Compound; Functional; Interface energy [J/m²]
Mo/InP(100) interface; ML-r²SCAN; 0.7
Ti2Ga on CdTe(110); ML-r²SCAN; 0.7